Approximate values from a learned model for known or invented materials (not calculations).

| crystal | space group | functional | result |
|---|---|---|---|
| Li$_{10}$Sc$_2$CuSe$_6$S$_3$ | #8 | ML-r2SCAN shifted to the HSE06 gap | onset of direct absorption at 10 per μm 1.6 eV |
| La$_2$ZnO$_4$ | #64 | ML-DFT-r2SCAN | Young's modulus 165 GPa |
| S$_6$H$_{15}$AgF$_6$N$_3$P | #2 | ML-r2SCAN with spin–orbit coupling | valence spin splitting coefficient α 0.000 eV Å |
| BaSr4Mg5 | P4/mmm | ML-DFT-r2SCAN | interband ε2 (2 eV) 12 |
| FrRbSc$_3$SnBr$_{15}$ | #149 | ML-r2SCAN+rVV10 shifted to the HSE06 gap | onset of direct absorption at 1 per μm 2.8 eV |
| GdTl$_2$Ga$_2$F$_{11}$ | #2 | ML-DFT-r2SCAN | hole Frohlich coupling 14 |
| Ca$_2$TeS | #160 | ML-DFT-r2SCAN | size of hydrostatic d 4.9 pC/N |
| Ba$_6$P$_2$WO$_7$ | #64 | ML-r2SCAN+rVV10 | longitudinal sound speed 4.4 km/s |
| Ba$_2$CrPuO$_6$ | #225 | ML-r2SCAN+U | Young's modulus 202 GPa |
| FeRh3Ga2 | P4/mmm | ML-DFT-r2SCAN | unscreened plasma energy of free electrons 4.1 eV |
| Sr2VMoO6 | Fmm2 | ML-r2SCAN+U | net magnetic moment 0.00 μB per atom |
| Tl2Sn2O3 | C2/c | ML-r2SCAN shifted to the HSE06 gap | refractive index at long wavelengths 2.7 |